crystal; symmetry; system; functional; remark; result
Tl20H18O; P-1, No. 2; -; ML-r2SCAN + spin-orbit coupling; -; conduction-band spin-splitting coefficient α 0.000 eV Å
AlLa2AsTe3; Cm, No. 8; -; ML-r2SCAN+rVV10; -; phonon free energy at 1000 K -479 meV/atom
BaAgAcSe3 (barium silver actinium selenide); P21/m, No. 11; -; ML-r2SCAN+rVV10; -; mean vibrational frequency 105 1/cm
Ag7InVHfPo6; R-3, No. 148; -; ML-DFT-r2SCAN; -; mean interband ε″ (800–2500 nm) 11
YOF; P21/c, No. 14; point defect Hf_Y, in the growth that favours it most; ML-r2SCAN with HSE06 band edges; further charges may be stable; energy of formation for net charge 0 with the electron chemical potential at the VBM 1.4 eV
CaLaAs3P3Rh; Amm2, No. 38; -; ML-DFT-r2SCAN; -; cohesive energy Ec including the spin-orbit interaction 4.2 eV/atom
Zr-Au compound ZrAu; P4/mmm, No. 123; -; ML-DFT-r2SCAN; -; ρ_calc 12 g/cm^3
La10Zn6O21 (lanthanum zinc oxide); Ima2, No. 46; at 300 K; ML-r2SCAN+U; -; percentage share of four-phonon interactions in the scattering of heat-conducting phonons 14